Estimates, from a fitted model

For each compound: ML-estimated phonon thermal conductivity [W/(m K)]; ML-estimated Young's modulus [GPa]; ML-estimated bulk modulus [GPa]; ML-estimated melting temperature [kelvin]; ML-estimated volume per atom [Å³]
CaMg2P2 | 5.9 105 58 1801 22
CoY4Sn | 2.65 85 60 1354 26
ErPrSn | 3.15 88 59 1966 29
Nb3Sn2Sb7Te11 | 0.78 64 42.3 1016 29
CuGa0.96In0.04Se2 | 4.98 76 66 1299 22
Cu2CrSe2 | 1.35 80 73 1228 17.1
RbDySe2 | 2.51 60 39.8 1716 30
SrMgBi2 | 1.38 49.6 35.1 1070 32